Machine-learning estimates, not calculations

1. β-Si3N4, Al substituting for Si next to Cd replacing a Si atom: estimated HSE06 (remark: shallow levels aren't counted) thermodynamic -1/-2 level above the valence band 1.43 eV
2. 4H-SiC, Sb on C's site next to Y on Si's site: estimated HSE06 (remark: shallow levels aren't counted) transition level for +3/+2 relative to the VBM 0.02 eV